Task: estimate the ML-HSE06 hybrid DFT result for rhombohedral CsRbV2Br8 in R-3.
Answer: estimated E_gap 2.94 eV

Q: What does ML-HSE06 hybrid DFT give for Mo on V's site in LuVO4 in I-4 (remark: further charges may be stable)?
A: The (0/-1) CTL above the VBM is 4.68 eV.